# Properties predicted by machine learning for real and hypothetical materials (not calculations)

We ran ML-DFT (r2SCAN) on Au$_{5}$Ru$_{7}$Mn$_{10}$ (P4/mmm) and found that its orientation-averaged linear expansion coefficient α(300 K) is 11 ppm/°C.